# Machine-learning estimates for known or invented materials (not simulated directly)

When Fm-3m Al(100) on P3121 BiPO4(0001) is calculated with ML-r²SCAN+rVV10 with HSE06 band edges (remark: this method failed a lab check), the Ec − EF at the interface is 1.60 eV. When Ca6GaSi2 (Immm) is calculated with ML-r²SCAN+rVV10, the estimated E_gap is 0.00 eV.